# A fitted model's guesses for real and hypothetical materials (not calculations)

With ML-r²SCAN, we obtain for the (010) surface of Ca3Ti12Co5N15 [P2] a surface energy of 1.4 J/m².
With ML-GGA-PBEsol, we obtain for the (331) surface of YHg6Ir6 [Fm-3m] a surface energy of 1.1 J/m².
With ML-r²SCAN+rVV10 with HSE06 band edges, we obtain for Fm-3m Fe3Si(111) on I4/mmm Ba2ZrS4(001) (remark: this method failed a lab check) an electron barrier of -0.8 eV.
With ML-r²SCAN, we obtain for Ni3Cd2Sn [No. 42] a formation energy of -0.1 eV per atom.
With ML-r²SCAN+rVV10, we obtain for bilayer GeBi2S4 (remark: this method failed a lab check) a work of separation of 0.28 J/m².
Calculations on ScIn2Ir4Pd4 [C2/m] with ML-r²SCAN yield a phonon-limited resistivity at 300 K of 32 μΩ cm.
Calculations on Ba2CaMg5ZrBi6 [No. 156] with ML-r²SCAN+rVV10 yield a bulk modulus of 39 GPa.
Calculations on Mg5Mn4VO14 [No. 4] with ML-HSE yield an electronic permittivity of 4.6.
With ML-r²SCAN+rVV10 with HSE06 band edges, we obtain for Al on Cu's site in Cu2Al2Se3S [C2] (in the growth that favours it most) (remark: further charges may be stable) a formation energy with Fermi level in mid gap of 2.1 eV.
Calculations on Sc2Se3(001) (Fddd) deposited on InGaAs2(100) (P-4m2) [zincblende (110)], fit 2 with ML-r²SCAN+rVV10 with HSE06 band edges yield a valence offset (film less substrate) of -0.6 eV.
Calculations on LiAl7O2N6 [Pmc21] with ML-r²SCAN yield an electron effective mass of 0.4 electron masses.
With ML-r²SCAN+rVV10 with HSE06 band edges, we obtain for a V_Se center in Ag3NbSe2Te2 [No. 35] (at the chemical potential limit most favorable to the defect) (remark: further charges may be stable) a formation energy with Fermi level in mid gap of 2.2 eV.
Calculations on the (001) surface of Ag2MgGeSe4 [I-42m] with ML-RPBE yield an adsorption energy of CO by RPBE of -0.2 eV.
With ML-r²SCAN, we obtain for Sc3Mn7Nb2Al5Ga12 [No. 82] a shear modulus of 66 GPa.
Calculations on Ni6Zn5Al [P2/m] with ML-GGA-PBEsol yield a phonon-limited resistivity at 300 K of 4.1 μΩ cm.
With ML-r²SCAN, we obtain for amorphous SiO2/HfO2 with an oxide layer of 75% V and 25% Sr (remark: a learned potential made the glass; this method failed a lab check; the HfO2 is largely crystalline) a threshold shift of -0.47 V.
Calculations on the (30-2) surface of Be8Cu3PdO12 [P21/c] with ML-r²SCAN yield a surface energy of 1.4 J/m².
Calculations on the (10-10) surface plane of Zr5Sn3O [No. 193] with ML-RPBE yield an adsorption energy of N by RPBE of -1.7 eV.
With ML-r²SCAN+rVV10, we obtain for Rb2HgTiS4 [No. 70] a bulk modulus of 21 GPa.
With ML-r²SCAN, we obtain for LaRhGa4 [No. 63] a plasma frequency of 4.5 eV.
Calculations on W5Si3 on Si(111), with segregated Er with ML-r²SCAN yield an interface energy of 0.8 J/m².
With ML-PBEsol+U, we obtain for Co2GaF7 [No. 194] a static dielectric constant of 6.4.
With ML-r²SCANh, we obtain for Li2Zn2Ga2O7 [No. 33] (remark: without LO-TO splitting) a highest zone-center phonon of 837 cm⁻¹.
With ML-r²SCAN, we obtain for glassy aluminum silicon lanthanum hafnium oxide (Al0.44Si0.31La0.18Hf0.07O1.69) (remark: a learned potential made the glass) a static dielectric constant of 10.